As1 Sc3 Se1 Sn1 (P4/mbm) | ML-r²SCAN | vibrational free energy (50 K) 30 meV/atom
Ba1 Ge1 Li2 Se2 Te2 (C2) | ML-r2SCAN+rVV10 | vibrational free energy (50 K) 27 meV/atom
Al2 Cd1 Te4 (I-4) | ML-r²SCAN | vibrational free energy (50 K) 26 meV/atom
F48 In10 Mo1 Ni7 (Pc) | ML-r2SCAN+U | vibrational free energy (50 K) 51 meV/atom
O4 Te1 Ti1 (P21/c) | ML-r²SCAN | vibrational free energy (50 K) 67 meV/atom
O4 Sr1 V2 (P21/c) | ML-r2SCAN+U | vibrational free energy (50 K) 65 meV/atom
Sr3PdBi2 (Pnnm) | ML-r²SCAN | vibrational free energy (50 K) 14 meV/atom
Rh1 Sb1 (Pmma) | ML-r²SCAN | vibrational free energy (50 K) 25 meV/atom
Ba6 Ge4 O1 (Cmcm) | ML-r2SCAN+rVV10 | vibrational free energy (50 K) 17 meV/atom
Ca1 O6 Ru1 W1 (P42nm) | ML-r²SCAN | vibrational free energy (50 K) 69 meV/atom
O3 Rb1 Sb1 (R-3) | ML-r²SCAN | vibrational free energy (50 K) 61 meV/atom
Mg1 P2 Zn2 (P-3m1) | ML-r²SCAN | vibrational free energy (50 K) 35 meV/atom
Cr1 Ni1 O4 (Cmcm) | ML-r²SCAN | vibrational free energy (50 K) 78 meV/atom
Ac2Ge2Pb4O15 (Pnma) | ML-r²SCAN | vibrational free energy (50 K) 59 meV/atom
Hf1 O4 Sr2 (Pbca) | ML-r²SCAN | vibrational free energy (50 K) 52 meV/atom
Al5Si (Cmmm) | ML-r²SCAN | vibrational free energy (50 K) 40 meV/atom